Within ML-r²SCAN with HSE06 band edges, the AlAs(110)/VPt interface (remark: this method failed a lab check) is found to have a Φ$_{Bn}$ of 0.88 eV.
the c-BN(001)/PtCoO$_2$ interface was studied in ML-r²SCAN with HSE06 band edges (remark: this method failed a lab check), where its Φ$_{Bn}$ equals 4.40 eV.
Within ML-r²SCAN with HSE06 band edges, the 6H-SiC(000-1)/TiIr interface (remark: this method failed a lab check) is found to have a Φ$_{Bn}$ of 0.96 eV.
Within ML-r²SCAN with HSE06 band edges, the β-Ga$_2$O$_3$(001)/HfAl$_3$ interface (remark: this method failed a lab check) is found to have a Φ$_{Bn}$ of -0.13 eV.
Within ML-r²SCAN with HSE06 band edges, the AlGaN$_2$(10-10)/CrB interface (remark: this method failed a lab check) is found to have a Φ$_{Bn}$ of 1.74 eV.
Within ML-r²SCAN with HSE06 band edges, ScGe on diamond(110) (remark: this method failed a lab check) is found to have a Φ$_{Bn}$ of 4.29 eV.
TiZn2 on Si(001), with segregated Be was studied in ML-r²SCAN with HSE06 band edges (remark: this method failed a lab check), where its Φ$_{Bn}$ equals 0.37 eV.
Mo on N-terminated diamond(001) was studied in ML-r²SCAN with HSE06 band edges (remark: this method failed a lab check), where its Φ$_{Bn}$ equals 3.33 eV.
Within ML-r²SCAN with HSE06 band edges, the CdTe(110)/YCu$_5$ interface (remark: this method failed a lab check) is found to have a Φ$_{Bn}$ of -0.04 eV.
Within ML-r²SCAN with HSE06 band edges, the β-Ga$_2$O$_3$(001)/Nb$_4$N$_5$ interface (remark: this method failed a lab check) is found to have a Φ$_{Bn}$ of 0.24 eV.
the Si(001)/ScNi$_2$ interface was studied in ML-r²SCAN with HSE06 band edges (remark: this method failed a lab check), where its Φ$_{Bn}$ equals 0.31 eV.
the 3C-SiC(001)/Ru$_2$Si interface was studied in ML-r²SCAN with HSE06 band edges (remark: this method failed a lab check), where its Φ$_{Bn}$ equals 0.62 eV.
Within ML-r²SCAN with HSE06 band edges, the GaSb(001)/Nb$_3$Ga$_2$ interface (remark: this method failed a lab check) is found to have a Φ$_{Bn}$ of 0.46 eV.
Within ML-r²SCAN with HSE06 band edges, ZrBi on SiGe(110) (remark: this method failed a lab check) is found to have a Φ$_{Bn}$ of 0.53 eV.
Within ML-r²SCAN with HSE06 band edges, the ZnO(0001)/WB interface (remark: this method failed a lab check) is found to have a Φ$_{Bn}$ of -0.25 eV.
Within ML-r²SCAN with HSE06 band edges, the ZnO(0001)/Rh$_2$Si interface (remark: this method failed a lab check) is found to have a Φ$_{Bn}$ of -0.45 eV.
the Si(111)/FeB$_4$ interface was studied in ML-r²SCAN with HSE06 band edges (remark: this method failed a lab check), where its Φ$_{Bn}$ equals 0.52 eV.
HfB2 on GaN(0001) was studied in ML-r²SCAN with HSE06 band edges (remark: this method failed a lab check), where its Φ$_{Bn}$ equals 1.59 eV.
the Ge(110)/TiAl$_3$ interface was studied in ML-r²SCAN with HSE06 band edges (remark: this method failed a lab check), where its Φ$_{Bn}$ equals 0.45 eV.
the diamond(110)/Zr$_3$Si$_2$ interface was studied in ML-r²SCAN with HSE06 band edges (remark: this method failed a lab check), where its Φ$_{Bn}$ equals 4.28 eV.
Within ML-r²SCAN with HSE06 band edges, La3Sn7 on N-terminated diamond(110) (remark: this method failed a lab check) is found to have a Φ$_{Bn}$ of 2.45 eV.
the Si(111)/ZrRu interface, with segregated As was studied in ML-r²SCAN with HSE06 band edges (remark: this method failed a lab check), where its Φ$_{Bn}$ equals 0.33 eV.
α-FeSi2 on AlP(001) was studied in ML-r²SCAN with HSE06 band edges (remark: this method failed a lab check), where its Φ$_{Bn}$ equals 0.75 eV.
the α-Ga$_2$O$_3$(0001)/Pd$_2$B interface was studied in ML-r²SCAN with HSE06 band edges (remark: this method failed a lab check), where its Φ$_{Bn}$ equals 1.06 eV.